Rough figures, taken from calculations and perturbed at random

Formula, Symmetry, Case, Method, Remark, Result
monoclinic ZrO2, -, complex of Nb on the Zr site and a Zr vacancy, approximate HSE06, the host may rearrange around Nb_Zr–v_Zr(+1); the host may rearrange around v_Zr(0); v_Zr can rearrange into a lower defect, binding energy (positive if they attract) (Fermi level at the host's own trapped hole's level) 0.3 eV
α-Al2O3, -, Hf substituting for Al and C occupying one O site on neighbouring sites, approximate HSE06, -, position of the +2/+1 level above the VBM 2.63 eV
bulk hexagonal BN, -, "interstitial Fe atoms [0], unpaired electrons: 2", approximate r2SCAN, -, migration enthalpy (within the (0 0 1) plane) 0.56 eV
AlAs, F-43m, "tin migration by the vacancy mechanism, zinc-blende, on Al's site, paired with a vacancy of Al, charge -2", approximate HSE06, -, energy barrier for diffusion (excluding formation) (in all three dimensions) 2.48 eV
GaSb, -, "Ca_i, q = +2, zinc-blende", approximate HSE06, -, migration enthalpy (in all three dimensions) 1.06 eV
Si, -, "Ni atom at an interstitial site carrying total charge 0, diamond-cubic", approximate r2SCAN, -, hopping barrier for long-range diffusion (in all three dimensions) 0.24 eV
wurtzite GaN, P63mc, "extra, interstitial H atom paired with a H atom at an interstitial site", approximate HSE06, -, binding energy (Fermi level at the conduction band's bottom) 1.25 eV
rutile GeO2, -, Sb on Ge's site next to a vacancy of Ge, approximate HSE06, the host may rearrange around Sb_Ge–v_Ge(+3); a lower state of Sb_Ge–v_Ge(+3) may be missing; the host may rearrange around Sb_Ge–v_Ge(+1), transition level above valence band (+3/+1) 0.04 eV
"crystalline InGaZnO4, with Ga and Zn ordered in rows", -, single Sn atom replacing Ga and a vacancy on the Zn sublattice side by side, approximate HSE06, the host may rearrange around Sn_Ga–v_Zn(+2); a lower state of Sn_Ga–v_Zn(+2) may be missing, E(+2/-1) − E_VBM 1.24 eV
diamond, -, aluminum replacing a carbon atom paired with silicon on the carbon site, approximate HSE06, -, thermodynamic charge transition level (0/-1) from the valence band 2.81 eV
wurtzite AlN, P63mc, C_N-Ti_Al pair, approximate HSE06, C_N–Ti_Al(+4) may not be converged, stabilization energy of the pair in C_N(+3) + Ti_Al(+1) → C_N–Ti_Al(+4) -0.87 eV
periclase (MgO), -, Al_Mg-V_O complex, approximate HSE06, -, thermodynamic +3/+2 level above the valence band 2.45 eV
hexagonal La2O3, -, interstitial Zn atoms with charge 0, approximate HSE06, -, rate-limiting migration barrier (within the (0 0 1) plane) 0.09 eV
β-Ga2O3, -, Fe on Ga's site next to Mg on Ga's site, approximate HSE06, -, binding energy (positive if they attract) (Fe_Ga(0) + Mg_Ga(0) → Fe_Ga–Mg_Ga(0)) 0.4 eV
α-quartz SiO2, -, complex of a C_O substitution and a vacant O site, approximate HSE06, the host may rearrange around C_O–v_O(+4); C_O–v_O(+4) may not be converged; C_O–v_O(+2) has rearranged away from the named sites; the host may rearrange around C_O–v_O(+2); a lower state of C_O–v_O(+2) may be missing; C_O–v_O(+2) may not be converged, +4/+2 charge-state transition energy above the VBM 0.6 eV
CaF2, Fm-3m, "interstitial Pd diffusion, fluorite-type, charge 0", approximate r2SCAN, -, migration barrier (in all three dimensions) 0.62 eV
monoclinic HfO2, -, substitutional strontium on the hafnium sublattice paired with titanium replacing a hafnium atom, approximate HSE06, the host may rearrange around Sr_Hf–Ti_Hf(+1); a lower state of Sr_Hf–Ti_Hf(+1) may be missing; the host may rearrange around Sr_Hf–Ti_Hf(0), transition level for +1/0 relative to the VBM 0.94 eV
Ta, Im-3m, "interstitial B diffusion, bcc", approximate r2SCAN, -, migration barrier (in all three dimensions) 0.73 eV
"Hf0.5Zr0.5O2 in hafnia's polar orthorhombic form, with Hf and Zr in alternate (001) planes", -, nearest-neighbor pair of yttrium in place of one hafnium atom and substitutional lanthanum on the zirconium sublattice, approximate HSE06, the host may rearrange around La_Zr–Y_Hf(+1); the host may rearrange around La_Zr(+1), reaction energy gain for La_Zr(+1) + Y_Hf(0) → La_Zr–Y_Hf(+1) 1.01 eV
wurtzite ZnO, -, Cu at a Zn site paired with substitutional F on the O sublattice, approximate HSE06, -, stabilization energy of the pair in Cu_Zn(0) + F_O(+1) → Cu_Zn–F_O(+1) 0.21 eV
diamond-cubic Ge, Fd-3m, In substituting for Ge and substitutional Ga on the Ge site on neighbouring sites, approximate HSE06, -, complex binding energy for total charge -1 0.05 eV
ZB InP, -, nearest-neighbor pair of magnesium substituting for indium and substitutional beryllium on the indium sublattice, approximate HSE06, -, fixed-charge binding energy (q = -2) -0.44 eV
β-Si3N4, -, single O interstitial adjacent to one B atom in place of a host Si atom, approximate HSE06, B_Si–O_i(0) can rearrange into a lower defect; B_Si–O_i can rearrange into a lower defect, energy gain upon B_Si(0) + O_i(0) → B_Si–O_i(0) 1.48 eV
WS2, -, "mobile interstitial N [-1], bulk 2H", approximate r2SCAN, -, diffusion barrier (within the (0 0 1) plane) 2.98 eV
HfSiO4, I41/amd, "+2 state of the interstitial Be atom, zircon-type", approximate HSE06, -, migration barrier (along [0 0 1]) 0.3 eV
cubic In2O3, -, nearest-neighbor pair of a H_i interstitial and Mo in place of one In atom, approximate HSE06, -, binding energy with pair and constituents neutral 0 eV
ZnS, F-43m, "mobile interstitial Cu [+1], zinc-blende", approximate HSE06, -, hopping barrier for long-range diffusion (in all three dimensions) 0.62 eV
"SiGe, ordered as zinc blende (the real alloy is random)", -, substitutional arsenic on the silicon sublattice paired with phosphorus in place of one germanium atom, approximate HSE06, As_Si–P_Ge(+2) can rearrange into a lower defect; As_Si–P_Ge can rearrange into a lower defect, binding energy (attraction positive) for As_Si(+1) + P_Ge(+1) → As_Si–P_Ge(+2) -0.84 eV
TaC, Fm-3m, "W on Ta moving with a neighbouring V_Ta, rock-salt", approximate r2SCAN, -, kinetic barrier to long-range diffusion (in all three dimensions) 4.98 eV
ZrSiO4, I41/amd, "+1 state of mobile interstitial H, zircon-type", approximate r2SCAN, -, activation energy for migration (along [0 0 1]) 0.23 eV
cubic Sc2O3, Ia-3, Al on Sc's site next to F on O's site, approximate HSE06, -, (0/-1) level measured from the valence band maximum 6.01 eV
garnet Y3Al5O12, -, Pd interstitial with charge +2, approximate HSE06, -, energy barrier for diffusion (excluding formation) (in all three dimensions) 1.13 eV